Estimates, from a fitted model

# ML-estimated band gap [electron volts]; ML-estimated highest optical phonon frequency [cm⁻¹]
LiBiSe₂: 0.21 218
Al₁.₈₄Fe₀.₁₆O₃: 4.4 855
K₂Ba(SeO₃)₂: 4.9 806
Al0.1Ga1.9O3: 5.1 782
TlSe₀.₉₈O₀.₀₂: 0.74 227
CsDyCaS₃ (space group Cmcm, orthorhombic): 3.6 304
BaAl₂Zn₃Te₅Se₂: 2.2 361
Ga₀.₉Sb₁.₁Se₀.₀₆: 0.64 237